Output of a DFT surrogate for real and hypothetical materials (not simulated directly):

Ca4TiO5 in P1 | ML-r²SCAN+U | CBM effective mass: 1.2 m_0
rhombohedral Y2Mg3P4 in R-3m, #166 | ML-r²SCAN+rVV10 | CBM effective mass: 0.4 m_0
monoclinic K2CaSn2S4 in C2/m, #12 | ML-r²SCAN+rVV10 | CBM effective mass: 0.4 m_0
rhombohedral RbNa2TlCl4 in R-3m, #166 | ML-r²SCAN | CBM effective mass: 0.8 m_0
cubic Mg8Cd3Hg8Te10Se9 in I-43m, #217 | ML-r²SCAN+rVV10 | CBM effective mass: 0.12 m_0
triclinic N20H14S2 in P-1, #2 | ML-r²SCAN+rVV10 | CBM effective mass: 8 m_0
RbH2SeI in Pmma | ML-r²SCAN+rVV10 | CBM effective mass: 0.4 m_0
hexagonal BeSi2As2S7 in P-6c2, #188 | ML-r²SCAN+rVV10 | CBM effective mass: 0.8 m_0
orthorhombic PtAlNbO6 in Pnc2, #30 | ML-r²SCAN | CBM effective mass: 1.2 m_0
orthorhombic KNaTiO3 in Cmcm, #63 | ML-r²SCAN | CBM effective mass: 2.1 m_0
Sr2Dy2Zn2B4Te2O11 in Pmc21 | ML-r²SCAN | CBM effective mass: 0.6 m_0
rhombohedral RaHf(ScO3)2 in R-3c, #167 | ML-r²SCAN | CBM effective mass: 1.4 m_0
Tl3PO4 in P63 | ML-r²SCAN | CBM effective mass: 0.6 m_0
NaCdScCl6 in P-31c | ML-r²SCAN | CBM effective mass: 7 m_0
tetragonal AlInGeAu3S4 in I4/m, #87 | ML-r²SCAN+D4, without spin-orbit coupling, over all directions | CBM effective mass: 0.5 m_0
monoclinic NaBaUAs3 in C2/c, #15 | ML-r²SCAN | CBM effective mass: 7 m_0
orthorhombic Zn3P4S in Pna21, #33 | ML-r²SCAN | CBM effective mass: 0.6 m_0
monoclinic K2Y3BO4N2 in Cc, #9 | ML-r²SCAN | CBM effective mass: 0.7 m_0
monoclinic Au2(O2)F6 in P21, #4 | ML-r²SCAN+rVV10 | CBM effective mass: 3 m_0
orthorhombic SrZn2MoN4 in Ama2, #40 | ML-r²SCAN | CBM effective mass: 1.4 m_0
trigonal Sr8Sc2Ti3Te19 in P3, #143 | ML-r²SCAN | CBM effective mass: 2.4 m_0
CrGa2AsSe3 in P-31c | ML-r²SCAN+rVV10 | CBM effective mass: 1.0 m_0
hexagonal Mg(OH)Cl (magnesium hydroxide chloride) in P63mc, #186 | ML-r²SCAN+rVV10 | CBM effective mass: 0.4 m_0
hexagonal LaMg3Sb3 in P63/mmc, #194 | ML-r²SCAN+rVV10 | CBM effective mass: 0.5 m_0